Machine-learning estimates, not calculations

ML-r2SCAN+rVV10 gives NbC (100) covered by TaSi2 (10-10) a work of separation of 2.6 J/m².
ML-r2SCAN+rVV10 predicts that Pm-3m YB6(110) on Pm-3m BaMoO3(100) has a work of separation of 2.7 J/m².
ML-r2SCAN+rVV10 predicts that cubic HfO2 (111) covered by Cr (110) (remark: this method failed a lab check: work of separation) has a work of separation of 1.8 J/m².
ML-r2SCAN+rVV10 gives HfSi2 (001) covered by WSi2 (101) a work of separation of 2.9 J/m².
ML-r2SCAN+rVV10 gives Sr (001) on Li3PO4 (010) (lithiophosphate type) (remark: this method failed a lab check: a work of adhesion's change between two substrates) a work of separation of 0.4 J/m².
ML-r2SCAN+rVV10 gives I41md NbP(001) on P63/mmc Co(0001) a work of separation of 4.3 J/m².
ML-r2SCAN+rVV10 gives AlB2 (10-12) covered by Sn (110) a work of separation of 1.4 J/m².
ML-r2SCAN+rVV10 gives I4/mmm In(110) on P212121 Ag2SiO3(001) (remark: this method failed a lab check: work of separation) a work of separation of 1.7 J/m².
ML-r2SCAN+rVV10 predicts that Au (111) covered by hexagonal Co (0001) has a work of separation of 3 J/m².
ML-r2SCAN+rVV10 predicts that MoP (10-10) covered by 1T'-MoTe2 (001) has a work of separation of 0.6 J/m².
ML-r2SCAN+rVV10 predicts that IrSi (010) covered by hexagonal Co (0001) has a work of separation of 4 J/m².
ML-r2SCAN+rVV10 gives ScSb (100) covered by AuSn (10-11) a work of separation of 1.1 J/m².
ML-r2SCAN+rVV10 predicts that tetragonal PbTiO3 (210) covered by SrS (100) has a work of separation of 1.1 J/m².
ML-r2SCAN+rVV10 predicts that Sr(111) on Mo5Si3(101) (W5Si3 structure) (remark: this method has passed no lab check, and failed one on pairs that react) has a work of separation of 2.2 J/m².
ML-r2SCAN+rVV10 predicts that Fm-3m Cu(111) on P63mc CdSe(0001)A (remark: this method failed a lab check: work of separation) has a work of separation of 1.3 J/m².
ML-r2SCAN+rVV10 gives I-42d CuInSe2(101) on Pbcm PbO(100) a work of separation of 0.3 J/m².
ML-r2SCAN+rVV10 predicts that Ca3VN3 (010) covered by Y2C (10-14) (remark: this method failed a lab check: work of separation) has a work of separation of 1.1 J/m².
ML-r2SCAN+rVV10 predicts that AlO2H (100) covered by Pt (100) (remark: this method failed a lab check: work of separation) has a work of separation of 0.5 J/m².
ML-r2SCAN+rVV10 predicts that Ba (110) on Na2O (111) (antifluorite type) (remark: this method failed a lab check: a work of adhesion's change between two substrates) has a work of separation of 0.4 J/m².
ML-r2SCAN+rVV10 gives P-4m2 InGaAs2(001) [zincblende (100)] on Pm-3m BaSnO3(100) a work of separation of 1.5 J/m².
ML-r2SCAN+rVV10 predicts that Cr3C2 (001) covered by tetragonal YSi2 (001) has a work of separation of 4 J/m².
ML-r2SCAN+rVV10 gives SrCu2O2 (100) covered by AgScO2 (0001) a work of separation of 1.7 J/m².
ML-r2SCAN+rVV10 gives Zr(0001) on ZrC(110) (rock salt structure) (remark: this method has passed no lab check, and failed one on pairs that react) a work of separation of 4.5 J/m².
ML-r2SCAN+rVV10 predicts that Bi2Ru2O7 (111) covered by FeAl6 (001) has a work of separation of 3.3 J/m².
ML-r2SCAN+rVV10 predicts that Pmc21 AlInN2(110) [wurtzite (10-10)] on R-3 MgPSe3(0001) has a work of separation of 0.5 J/m².
ML-r2SCAN+rVV10 gives R32 Ni3Se2(10-11) on P4/nmm LaCuOS(102) (remark: this method failed a lab check: work of separation) a work of separation of 0.7 J/m².
ML-r2SCAN+rVV10 gives SrO (100) covered by Cu3NbS4 (100) a work of separation of 0.9 J/m².
ML-r2SCAN+rVV10 gives Ni3C (10-14) covered by V3Si (110) a work of separation of 6.2 J/m².
ML-r2SCAN+rVV10 gives Sr2Ge (001) covered by Ho (0001) (remark: this method failed a lab check: work of separation) a work of separation of 1.4 J/m².
ML-r2SCAN+rVV10 gives TaIr3 (111) covered by Sc2C (0001) a work of separation of 4.5 J/m².
ML-r2SCAN+rVV10 gives Pm-3n Nb3Pt(111) on Fd-3m MgCu2(111) a work of separation of 3.5 J/m².
ML-r2SCAN+rVV10 gives Fm-3m ScSe(100) on I4/mcm Ta2Ni(211) a work of separation of 2.3 J/m².